ML estimates for materials that may not exist (not simulated directly)

ML-r2SCAN+rVV10 predicts that C₂₄H₄₀FeN₂O₄ (space group P1̄, triclinic) has an electron effective mass of 16.2 m_e.
ML-RPBE predicts that an Y₅In₂Si₂(010) slab (space group Cmce, orthorhombic) has an E_ads(H) from RPBE of -0.62 eV.
ML-r2SCAN+U predicts that V₂Ga₄Te₃S₆ (space group P1̄, triclinic) has an average linear thermal expansion coefficient at room temperature of 11.5 10⁻⁶/K.
ML-r2SCAN+rVV10 predicts that Im-3m W(110) on I4/mmm Bi2O2Se(103) (remark: this method failed a lab check) has a work of separation of 2.53 J m-2.
ML-DFT-r2SCAN gives Y₄FeAu (space group C2/c, monoclinic) an unscreened plasma frequency of 1.76 eV.
ML-DFT-r2SCAN predicts that Dy2GaFe2B7 (space group R-3m) has an electron-phonon resistivity at 300 K of 46 uOhm cm.
ML-DFT-HSE06 predicts that a-Si₀.₅₄Y₀.₄₃Al₀.₀₃O₁.₇₇ (remark: a learned potential made the glass) has a predicted E_gap (incl. tail states) of 5.74 eV.
ML-DFT-r2SCAN gives Ba7Sr2Gd2ZrAl10O29 (space group P-1) an electron effective mass of 0.81 m_e.
ML-DFT-HSE06 predicts that Os₃GaAlGe₃ (space group P4̄, tetragonal) has a predicted electronic band gap of 1.17 eV.
ML-r2SCAN+rVV10 predicts that a Ge₂S₄F(112̄) slab (space group C2/c, monoclinic) has a VBM depth below vacuum of 6.64 eV.
ML-DFT-r2SCAN predicts that CaAl₂ on an AlGaN₂(0001̄) substrate has an interfacial energy per unit area (γ_int) of 0.34 J m-2.
ML-DFT-r2SCAN gives a TiAl₉(010) slab (space group Cm, monoclinic) a WF of 4.16 eV.
ML-r2SCAN+rVV10 gives Rb₂Cs₂BeP₂ (space group P2₁/m, monoclinic) a hole eff. mass of 2.55 m_e.
ML-DFT-r2SCAN gives Mg₃Sc(AsO₄)(SO₄)₃ (space group P4̄m2, tetragonal) a G of 51 GPa.
ML-r2SCAN+rVV10 with HSE06 band edges gives monolayer GaSe on Sn(101) (remark: this method failed a lab check) an n-type barrier height of 0.83 eV.
ML-r2SCAN with HSE06's shift predicts that amorphous Fe70Ta19Ni11 oxide (remark: a learned potential made the glass; this method failed a lab check) has a predicted Tauc bandgap Eg of 4.02 eV.